Q: What does ML-r2SCAN meta-GGA give for Zr2CoCuSn2 (space group P-4m2)?
A: The electron band mass is 0.81 m0.